None of the values below was calculated or measured; each is a machine-learned estimate of what the named method would yield. Some random noise has been added.

Our ML-HSE06 estimate of the pairwise binding energy for the H interstitial adjacent to the O interstitial in zinc-blende ZnTe (remark: all defects neutral) is 3.0 eV.
Turning to a single Mo atom replacing Ti and an extra B atom between lattice sites in adjacent positions in the TiO2 (P42/mnm) lattice, the ML-HSE06 complex binding energy (sum of the two neutral formation energies minus that of the neutral pair) amounts to 1.9 eV.
The value we adopt for the ML-HSE06 pair stabilization energy (energy saved by combining two neutral defects into a neutral complex) of a pair of adjacent defects in LaAlO3 (R-3c) comprising an interstitial Ru atom and Sr at a site normally held by La is 3.8 eV.
Using ML-HSE06, we find that the pair stabilization energy (energy saved by combining two neutral defects into a neutral complex) for a defect pair in zinc-blende CdTe with the Cd monovacancy next to substitutional La on the Cd site is 1.23 eV.
The ML-HSE06 result for the pair binding energy (energy of the isolated neutral defects minus that of the neutral pair) of Sn on the N sublattice and one Cl atom in an interstitial position on neighbouring sites in orthorhombic Si2N2O is 2.7 eV.
